Estimates for ideal, clean interfaces

ML-estimated r²SCAN+rVV10 run on CsCl-type SmRh(100)/tetragonal PrSF(001) interface (remark: this method failed a lab check: work of separation) finished: work of separation = 2 J/m²
ML-estimated r²SCAN+rVV10 run on orthorhombic SrBi2Ta2O9(100)/cubic MgSe(100) interface finished: work of separation = 1.3 J/m²
ML-estimated r²SCAN+rVV10 run on P4/nmm InBi(001) on P212121 ZnO2H2(101) (remark: this method failed a lab check: work of separation) finished: work of separation = 0.4 J/m²
ML-estimated r²SCAN+rVV10 run on Heusler Co2MnGe(110)/fcc Al(111) interface finished: work of separation = 3.4 J/m²
ML-estimated r²SCAN+rVV10 run on hexagonal Pt2Ge(10-11)/bcc Ta(110) interface finished: work of separation = 4.9 J/m²
ML-estimated r²SCAN+rVV10 run on antifluorite Na2O(111)/scheelite-type SrZnF4(112) interface finished: work of separation = 0.6 J/m²
ML-estimated r²SCAN+rVV10 run on hexagonal ZrB2(10-11)/hexagonal NbN(10-10) interface finished: work of separation = 3.1 J/m²
ML-estimated r²SCAN+rVV10 run on hexagonal NbSi2(10-10)/hexagonal Ru(10-10) interface finished: work of separation = 4.8 J/m²
ML-estimated r²SCAN+rVV10 run on hexagonal LaCu2(10-11)/cubic NiMnSb(100) interface finished: work of separation = 2.6 J/m²
ML-estimated r²SCAN+rVV10 run on cubic YH2(110)/rhombohedral CdCN2(01-12) interface (remark: this method failed a lab check: work of separation) finished: work of separation = 1.6 J/m²
ML-estimated r²SCAN+rVV10 run on cubic LaPt2(110)/cubic KMgF3(110) interface (remark: this method failed a lab check: work of separation) finished: work of separation = 1 J/m²
ML-estimated r²SCAN+rVV10 run on HfO2(010) (Pbca)/orthorhombic CsCuO(100) interface finished: work of separation = 1.3 J/m²
ML-estimated r²SCAN+rVV10 run on tetragonal HfH2(112)/cubic Si(110) interface (remark: this method failed a lab check: work of separation) finished: work of separation = 2.6 J/m²
ML-estimated r²SCAN+rVV10 run on P-3m1 AgScSe2(10-12) on I4/mmm KAgO(101) finished: work of separation = 0.4 J/m²
ML-estimated r²SCAN+rVV10 run on F-43m InP(110) on F-43m InAs(100) finished: work of separation = 1 J/m²
ML-estimated r²SCAN+rVV10 run on rhombohedral SrSn2As2(0001)/cubic HfO2(111) interface (remark: this method failed a lab check: work of separation) finished: work of separation = 0.3 J/m²